Surrogate-model predictions

Q: What does estimated r2SCAN give for Cd_{i} diffusion in CSi in F-43m (3C, charge state 0)?
A: The migration barrier is 1.39 eV.

Task: estimate the ML-predicted r2SCAN result for Mn_{i} diffusion in ZrO2 (zirconium oxide) in P21/c (monoclinic, charge state 0).
Answer: migration barrier 2.48 eV

Q: What does surrogate r2SCAN give for Cr_{i} diffusion in Ge in Fd-3m (diamond-cubic, charge state +2)?
A: The migration barrier is 0.56 eV.

Task: estimate the estimated r2SCAN result for As_{i} diffusion in HfO2 (hafnium oxide) in Pca21 (polar orthorhombic, charge state 0).
Answer: migration barrier 1.08 eV

Q: What does estimated r2SCAN give for Ru migration by the interstitial mechanism in Al2O3 in C2/m (θ-phase, charge +2)?
A: The migration barrier is 1.38 eV.